In place of calculations or measurements, all entries below give a machine-learned model's estimate of what the named method would yield. Some random noise has been added.

Entry for a complex of a single Sn atom replacing In and the P-on-As substitution at nearest-neighbour separation in In0.5Ga0.5As, with In and Ga in alternate (001) planes (the real alloy is mostly random): surrogate HSE06 pair binding strength (energy by which the neutral pair lies below its separate neutral constituents) = 0.1 eV.
For the nearest-neighbour configuration of one Cl atom in place of a host S atom and a single Mo adatom in monolayer MoS2, the pair dissociation energy (energy needed to split the neutral pair into isolated neutral defects) at the surrogate HSE06 level of theory is 2.4 eV.
In the surrogate HSE06 description of a defect pair in Cu2O with As occupying one O site next to the Ba_Cu substitutional defect (remark: all defects neutral), the binding energy is 1.24 eV.
The surrogate HSE06 number for the defect-pair binding energy of Zn on the Mo sublattice adjacent to the Si-on-Se substitution in monolayer MoSe2 (remark: all defects neutral) is 1.4 eV.
We consider an empty Ti lattice site adjacent to one La atom in place of a host Ti atom in rutile TiO2, for which the surrogate HSE06 binding energy (separated minus paired, all defects neutral) is 1.69 eV.
The table lists the surrogate HSE06 defect binding energy (pair and separate parts all uncharged, positive means bound) for GaP (F-43m) with a vacancy on the Ga sublattice sitting right next to Te substituting for P as 2.8 eV.
